* Hg3InTe2 (P63/mmc): ML-PBEsol phonon-limited resistivity at 300 K 73 μΩ cm
* HfZr5 (P-62m): ML-r2SCAN phonon-limited resistivity at 300 K 37.6 μΩ cm
* Ba3Mg9Si4B12 (R-3): ML-r2SCAN phonon-limited resistivity at 300 K 39.3 μΩ cm
* Ta2ZrN3 (P-3m1): ML-r2SCAN phonon-limited resistivity at 300 K 22.9 μΩ cm
* heazlewoodite (nickel subsulphide): ML-r2SCAN phonon-limited resistivity at 300 K 15.9 μΩ cm
* Ta4Mn3Zn17Pt (R3m): ML-PBEsol phonon-limited resistivity at 300 K 84 μΩ cm
* Cu2Sn3 (P63/mmc): ML-r2SCAN phonon-limited resistivity at 300 K 11.3 μΩ cm
* RhPt3Bi8 (P2/m): ML-PBEsol phonon-limited resistivity at 300 K 17.7 μΩ cm